compound & method & remark & result \\
\hline
amorphous Ca0.7Ho0.3O1.15 on 4H-SiC & ML-r2SCAN with hybrid band edges & a learned potential made the glass; this method failed a lab check; 4f levels left out & conduction-band offset ΔE$_c$ (Ca$_{0.7}$Ho$_{0.3}$O$_{1.15}$ relative to 4H-SiC) -0.6 eV \\
amorphous Ga0.6Nd0.4O0.91N0.39 on GaN & ML-r2SCAN with hybrid band edges & a learned potential made the glass; this method failed a lab check; 4f levels left out & conduction-band offset ΔE$_c$ (Ga$_{0.6}$Nd$_{0.4}$O$_{0.91}$N$_{0.39}$ relative to GaN) 0.7 eV \\
Ba$_{0.8}$Hf$_{0.2}$O$_{1.2}$ gate dielectric on GaN & ML-r2SCAN with hybrid band edges & a learned potential made the glass; this method failed a lab check & conduction-band offset ΔE$_c$ (Ba$_{0.8}$Hf$_{0.2}$O$_{1.2}$ relative to GaN) 1.2 eV \\
Be$_{0.8}$Y$_{0.2}$O$_{1.1}$ gate dielectric on 1L-MoTe$_2$ & ML-r2SCAN with hybrid band edges & a learned potential made the glass; this method failed a lab check & conduction-band offset ΔE$_c$ (Be$_{0.8}$Y$_{0.2}$O$_{1.1}$ relative to MoTe$_2$) 3.1 eV \\
amorphous Be0.8Hf0.2O1.2 on 4H-SiC & ML-r2SCAN with hybrid band edges & a learned potential made the glass; this method failed a lab check & conduction-band offset ΔE$_c$ (Be$_{0.8}$Hf$_{0.2}$O$_{1.2}$ relative to 4H-SiC) 1.6 eV \\
amorphous Si0.6Be0.4O0.97N0.42 on InGaAs2 & ML-r2SCAN with hybrid band edges & a learned potential made the glass; this method failed a lab check & conduction-band offset ΔE$_c$ (Si$_{0.6}$Be$_{0.4}$O$_{0.97}$N$_{0.42}$ relative to InGaAs$_2$) 4.1 eV \\
Si$_{0.5}$Sm$_{0.5}$O$_{1.27}$N$_{0.32}$ gate dielectric on Ge & ML-r2SCAN with hybrid band edges & a learned potential made the glass; this method failed a lab check; 4f levels left out & conduction-band offset ΔE$_c$ (Si$_{0.5}$Sm$_{0.5}$O$_{1.27}$N$_{0.32}$ relative to Ge) 2.9 eV \\
Ho$_{0.8}$Nd$_{0.2}$O$_{1.5}$ gate dielectric on 1L-WSe$_2$ & ML-r2SCAN with hybrid band edges & a learned potential made the glass; this method failed a lab check; 4f levels left out & conduction-band offset ΔE$_c$ (Ho$_{0.8}$Nd$_{0.2}$O$_{1.5}$ relative to WSe$_2$) 2.6 eV \\
amorphous Ta0.5Nd0.5O1.71N0.19 on GaN & ML-r2SCAN with hybrid band edges & a learned potential made the glass; this method failed a lab check; 4f levels left out & conduction-band offset ΔE$_c$ (Ta$_{0.5}$Nd$_{0.5}$O$_{1.71}$N$_{0.19}$ relative to GaN) 1.5 eV \\
Ca$_x$Be$_{1-x}$O (x = 0.6) gate dielectric on 4H-SiC & ML-r2SCAN with hybrid band edges & a learned potential made the glass; this method failed a lab check & conduction-band offset ΔE$_c$ (Ca$_{0.6}$Be$_{0.4}$O$_1$ relative to 4H-SiC) 0.1 eV \\
Hf$_{0.8}$Pr$_{0.2}$O$_{1.16}$N$_{0.5}$ gate dielectric on InGaAs$_2$ & ML-r2SCAN with hybrid band edges & a learned potential made the glass; this method failed a lab check; 4f levels left out & conduction-band offset ΔE$_c$ (Hf$_{0.8}$Pr$_{0.2}$O$_{1.16}$N$_{0.5}$ relative to InGaAs$_2$) 2.2 eV \\
Ge$_{0.6}$Lu$_{0.4}$O$_{1.8}$ gate dielectric on SiGe$_3$ & ML-r2SCAN with hybrid band edges & a learned potential made the glass; this method failed a lab check & conduction-band offset ΔE$_c$ (Ge$_{0.6}$Lu$_{0.4}$O$_{1.8}$ relative to SiGe$_3$) 1.4 eV \\
Tb$_{0.9}$Ta$_{0.1}$O$_{1.6}$ gate dielectric on Si & ML-r2SCAN with hybrid band edges & a learned potential made the glass; this method failed a lab check; 4f levels left out & conduction-band offset ΔE$_c$ (Tb$_{0.9}$Ta$_{0.1}$O$_{1.6}$ relative to Si) 1.6 eV \\
amorphous Si0.6Zr0.4Te1.22N0.52 on 4H-SiC & ML-r2SCAN with hybrid band edges & a learned potential made the glass; this method failed a lab check & conduction-band offset ΔE$_c$ (Si$_{0.6}$Zr$_{0.4}$Te$_{1.22}$N$_{0.52}$ relative to 4H-SiC) 0.5 eV \\
Zr$_{0.9}$P$_{0.1}$O$_{2.05}$ gate dielectric on 3C-SiC & ML-r2SCAN with hybrid band edges & a learned potential made the glass; this method failed a lab check & conduction-band offset ΔE$_c$ (Zr$_{0.9}$P$_{0.1}$O$_{2.05}$ relative to 3C-SiC) 2.0 eV \\
Al$_{0.9}$Ta$_{0.1}$O$_{1.6}$ gate dielectric on 4H-SiC & ML-r2SCAN with hybrid band edges & a learned potential made the glass; this method failed a lab check & conduction-band offset ΔE$_c$ (Al$_{0.9}$Ta$_{0.1}$O$_{1.6}$ relative to 4H-SiC) 1.1 eV \\